Crystal & Space group & System & Functional & Remark & Result \\
\hline
AlAsSb (75% Sb)/In0.1875Al0.8125As0.375Sb0.625, strained to InAs (001) & - & - & ML-HSE06 with spin–orbit coupling & - & predicted second layer's gap 1.46 eV \\
orthorhombic CaSeAs & Pnma & - & ML-DFT-r2SCAN & - & cohesive energy 3.73 eV/atom \\
orthorhombic anhydrous sodium sulfate & Cmcm & - & ML-DFT-r2SCAN & - & mean longitudinal polar phonon 46.0 meV \\
(0001) rhombohedral Cr2CaF12 surface & R-3 & from the bulk band edges & ML-r²SCAN+rVV10 & - & electron affinity 8.07 eV \\
cubic MnSrAg2Br6 & Fm-3m & - & ML-r²SCAN+U+rVV10 & - & predicted least direct gap 2.82 eV \\
Zr2RuPdSi2 & I-42d & - & ML-DFT-r2SCAN & - & bulk over shear modulus 2.26 \\
glassy Si0.65Y0.35O0.562N0.842 & - & - & ML-r²SCAN with HSE06's shift & a learned potential made the glass; this method failed a lab check & refractive index at 633 nm 2.015 \\
Au(100) (Fm-3m) on top of Ba2ZrS4(001) (I4/mmm) & - & - & ML-r²SCAN+rVV10 & - & shortest distance across 2.52 Å \\